compound & symmetry & system & theory & result \\
\hline
PdRb2Se2(0 3 1) slab & Immm & - & an ML model of the study of adsorption in HSE06 (starting from r2SCAN+rVV10's structures) & hybrid-DFT (HSE06) adsorption energy for *S 0.11 eV \\
Ga3Ni(0 1 1) slab & Pnma & - & an ML model of the study of adsorption in HSE06 (starting from r2SCAN's structures) & hybrid-DFT (HSE06) adsorption energy for *S -0.90 eV \\
Bi22In24SnTe(1 0 0) slab & Pmm2 & - & ML-RPBE & RPBE-calculated hydrogen adsorption energy ΔE_H* 0.31 eV \\
Co13Rh6Se18Ta18(1 0 -2) slab & Pm & - & ML-RPBE & RPBE-calculated adsorption energy E_ads for CO -1.36 eV \\
V3AgAs8Ru3Rh & P2/m & (110) surface & ML-RPBE & RPBE-calculated adsorption energy E_ads for OH -0.30 eV \\
Ag5Sb2P & I4/mcm & (001) surface & ML-r2SCAN & DFT-r2SCAN HCOO adsorption energy -0.86 eV \\
GaLa9Si4Zn(0 0 1) slab & Cmcm & - & ML-RPBE & RPBE-calculated oxygen adsorption energy ΔE_O* -2.95 eV \\
WMo & Cmmm & (111) surface & an ML model of the study of adsorption in HSE06 (starting from r2SCAN's structures) & CO adsorption energy (HSE06) -2.01 eV \\
Al6C5Hf9Pt4W5Zr6(1 -1 1) slab & P-1 & - & an ML model of the study of adsorption in HSE06+D4 (starting from r2SCAN's structures) & adsorption energy ΔE_H calculated with HSE06+D4 -1.38 eV \\
ScCo4Sb2 & P42/mnm & (001) surface & ML-RPBE & RPBE-calculated oxygen adsorption energy ΔE_O* -0.55 eV \\
MoGeO3 & R-3 & (01-12) surface & an ML model of the study of adsorption in HSE06+D4 (starting from r2SCAN's structures) & E_ads of OH (HSE06+D4) -0.24 eV \\
Cr26Ni3Cu & P4mm & (001) surface & ML-r2SCAN & r²SCAN adsorption energy of N -1.48 eV \\
TiCu12Zn3 & Im-3m & (110) surface & ML-r2SCAN & r²SCAN adsorption energy of O -1.48 eV \\
C16Hf15Mo(1 0 0) slab & Im-3m & - & an ML model of the study of adsorption in HSE06 (starting from r2SCAN's structures) & hybrid-DFT (HSE06) adsorption energy for *H -0.71 eV \\
Ca3P4Pd4(0 0 1) slab & Immm & - & ML-r2SCAN & DFT-r2SCAN CO adsorption energy -1.06 eV \\
Ga2SnTe(1 1 0) slab & I-42d & - & ML-RPBE & RPBE-calculated nitrogen adsorption energy ΔE_N* 0.97 eV \\
La3Mg(1 0 0) slab & I4/mmm & - & an ML model of the study of adsorption in HSE06 (starting from r2SCAN's structures) & H2O adsorption energy (HSE06) -0.77 eV \\
Bi2CaSe4(01-12) slab & R-3m & - & an ML model of the study of adsorption in HSE06+D4 (starting from r2SCAN+rVV10's structures) & E_ads of CO (HSE06+D4) -0.36 eV \\
Ba11Pb8 & Pnma & (100) surface & an ML model of the study of adsorption in HSE06+D4 (starting from r2SCAN's structures) & adsorption energy ΔE_H calculated with HSE06+D4 -0.39 eV \\
Si2OS3 & P2/c & (100) surface & ML-BEEF-vdW, on RPBE's structures & adsorption energy ΔE_H calculated with the BEEF-vdW functional 1.66 eV \\
CuK2PtSn2(0 1 1) slab & P21/c & - & ML-RPBE & RPBE-calculated adsorption energy E_ads for CO -1.23 eV \\
PdTi(2 1 0) slab & Pnma & - & ML-RPBE & RPBE-calculated nitrogen adsorption energy ΔE_N* -1.77 eV \\
WNb2O6 & P21/c & (100) surface & ML-r2SCAN & r²SCAN adsorption energy of H -0.34 eV \\
Cu4Ge4Tm3(1 2 1) slab & Immm & - & ML-RPBE & RPBE-calculated adsorption energy E_ads for CO -0.65 eV \\
NScZr2(10-10) slab & P63/mmc & - & ML-RPBE & RPBE-calculated oxygen adsorption energy ΔE_O* -3.44 eV \\
HfO5Tm2(1 0 -2) slab & P21/c & - & ML-RPBE & RPBE-calculated hydrogen adsorption energy ΔE_H* 1.29 eV \\
Ag2AlInSe4(1 0 2) slab & I-4 & - & an ML model of the study of adsorption in HSE06+D4 (starting from r2SCAN's structures) & adsorption energy ΔE_H calculated with HSE06+D4 0.18 eV \\
Bi4Ta5(1 1 0) slab & I4/m & - & ML-RPBE & RPBE-calculated hydrogen adsorption energy ΔE_H* -0.02 eV \\
FrAlSe2 & C2/c & (010) surface & ML-RPBE & RPBE-calculated adsorption energy E_ads for CO 0.02 eV \\
Ge5Rh3Tm2(0 0 1) slab & C2/c & - & ML-RPBE & RPBE-calculated adsorption energy E_ads for COOH -0.80 eV \\
B2Ni13Pr3(1 0 0) slab & P2/m & - & ML-r2SCAN & r²SCAN adsorption energy of H -0.94 eV \\
Sr2SnTe3F2 & Pnma & (011) surface & ML-r2SCAN & r²SCAN adsorption energy of S -0.11 eV \\